These calculated values have been blurred a little, so none is exact

{"compound": "monoclinic ZrO2", "system": "V_Zr-mediated Ti_Zr diffusion, charge state -4", "method": "approximate DFT-r2SCAN", "E_mig along [0 0 1] [eV]": 2.4}